ML estimates for known or invented materials (not first-principles results):

Cu₈Sb₃₂IrAu₇ [C2] / ML-DFT-r2SCAN / ΔH_f 0.01 eV per atom
Ba₂YZn₁₅Ag₅ [I4/mmm] / ML-DFT-r2SCAN / ΔH_f -0.18 eV per atom
Bi(011̄2)/SrSnO₃(001) / ML-r2SCAN+rVV10 with HSE06 band edges (remark: this method failed a lab check) / electron barrier height 0.36 eV
Cu₂₉Ti₃Ge₄ [Cm] / ML-DFT-r2SCAN / elastic shear modulus 53 GPa
amorphous As18Se61Te21 / ML-r2SCAN+D3 (remark: a learned potential made the glass) / predicted band gap excluding tail states 1.30 eV
Sr3Ru4O12 [I4/mmm], (110) surface / an ML model of the study of adsorption in HSE06 (starting from r2SCAN's structures) / hybrid-DFT (HSE06) adsorption energy for *H -1.48 eV
(100) Ag₈SiTe₆ surface [Pmn2₁] / ML-r2SCAN+rVV10 / surface formation energy 0.37 J/m²
Pt₃Se₂S₄ [P4̄m2] / ML-DFT-r2SCAN / predicted band-gap energy 0.48 eV
amorphous Sb₂O₅ on an InGaP₂ substrate / ML-r2SCAN with hybrid band edges (remark: a learned potential made the glass; this method failed a lab check) / E_c(insulator) - E_c(semiconductor) -0.57 eV
ScNiSi on GaAs(001) / ML-DFT-r2SCAN / interfacial energy γ 0.33 J/m²
Ba₃TeO₆ [P2₁/c] / ML-DFT-r2SCAN (remark: without LO-TO splitting) / highest-frequency Γ mode without LO–TO splitting 690 1/cm
Ba₂TmRuO₆ [Fm3̄m], Cl replacing O / an ML model of the study of a defect (r2SCAN, against HSE06's band edges) (remark: further charges may be stable) / ΔH_f of the defect at E_F = E_VBM + E_g/2 in its most favorable growth limit 1.94 eV
AlAs(110) on top of hexagonal CuAlO₂(101̄0), coincidence cell 2 / ML-r2SCAN+rVV10 (remark: this method failed a lab check) / ideal work of separation 0.73 J/m²
largely disordered LuZr on amorphous HfO₂ / ML-DFT-r2SCAN (remark: a learned potential made the glass) / rigid work of separation 4.42 J/m²
GaCu(BO₃)₂ [R3̄], temperature: 300 K / ML-r2SCAN+U / k_L (no isotope scattering) 18.6 W/m·K
Zr9Ta6Ti5Bi5Te15 [P-6m2] / ML-DFT-r2SCAN / elastic shear modulus 50 GPa